Rough figures, taken from calculations and perturbed at random

zinc-blende InP in F-43m, Se_P-V_P pair by approximate HSE06 (remark: the host may rearrange around Se_P–v_P(0)) -> binding energy (positive if they attract) (between neutral defects) 0.62 eV
θ-Al2O3 in C2/m, first-neighbour pair formed by one Ga atom in place of a host Al atom and one N atom in place of a host O atom by approximate HSE06 -> binding energy (attraction positive) for Ga_Al(0) + N_O(+1) → Ga_Al–N_O(+1) -0.27 eV
diamond cubic Si in Fd-3m, O atom at an interstitial site beside substitutional In on the Si sublattice by approximate HSE06 -> binding energy of the complex formed via In_Si(-1) + O_i(0) → In_Si–O_i(-1) -0.18 eV
wurtzite GaN, Mn occupying one Ga site and one As atom in place of a host N atom on neighbouring sites by approximate HSE06 -> binding energy for As_N(0) + Mn_Ga(-1) → As_N–Mn_Ga(-1) -0.27 eV
monoclinic HfO2, sulfur substituting for oxygen paired with strontium on the hafnium site by approximate HSE06 (remark: S_O–Sr_Hf(+4) may not be converged; the host may rearrange around Sr_Hf(0)) -> energy lowering upon pairing, S_O(+4) + Sr_Hf(0) → S_O–Sr_Hf(+4) 3.52 eV
molybdenite (MoS2) in P63/mmc, single Ta atom replacing Mo next to substitutional F on the S site by approximate HSE06 -> complex binding energy for total charge 0 0.49 eV
SiGe, ordered as zinc blende (the real alloy is random), interstitial O beside substitutional Sb on the Si sublattice by approximate HSE06 -> binding energy of the neutral pair 0.09 eV
β-Ga2O3, In-on-Ga substitution in the first coordination shell of the O interstitial by approximate HSE06 -> binding energy with pair and constituents neutral 0.09 eV
2H-AlN, B on Al's site next to O on N's site by approximate HSE06 -> binding energy associated with B_Al(0) + O_N(-1) → B_Al–O_N(-1) 0.9 eV